V<sub>7</sub>Fe<sub>7</sub>RuW in Pm-3m, cubic by ML-r2SCAN -> zero point energy 38.3 meV/atom
Tm<sub>2</sub>Cu<sub>2</sub>In in P4/mbm, tetragonal by ML-r2SCAN -> zero point energy 20.8 meV/atom
AgPt3S6 in C2/m by ML-r2SCAN -> zero point energy 42.9 meV/atom
Cu<sub>2</sub>CdSiTe<sub>2</sub>Se<sub>2</sub> in Fmm2, orthorhombic by ML-r2SCAN+rVV10 -> zero point energy 28.0 meV/atom
Mg<sub>3</sub>MnIn<sub>2</sub>Sn<sub>2</sub>O<sub>12</sub> in P2<sub>1</sub>/c, monoclinic by ML-r2SCAN+U -> zero point energy 69.4 meV/atom
YInMo<sub>2</sub>O<sub>8</sub> in P-3m1, trigonal by ML-r2SCAN+U -> zero point energy 62.4 meV/atom
VNiPt in Imm2, orthorhombic by ML-r2SCAN -> zero point energy 33.7 meV/atom
SrSi(BO<sub>3</sub>)<sub>2</sub> in R-3, rhombohedral by ML-r2SCAN -> zero point energy 108 meV/atom
Ca<sub>3</sub>Al<sub>2</sub>(CO<sub>3</sub>)<sub>6</sub> in R-3c, rhombohedral by ML-r2SCAN -> zero point energy 112 meV/atom
Sr<sub>3</sub>SnS<sub>4</sub> in R-3m, rhombohedral by ML-r2SCAN -> zero point energy 27.3 meV/atom
EuI<sub>3</sub> in R-3, rhombohedral by ML-r2SCAN+U+rVV10 -> zero point energy 14.1 meV/atom
CaAu<sub>2</sub>F<sub>8</sub> in I422, tetragonal by ML-r2SCAN -> zero point energy 50.9 meV/atom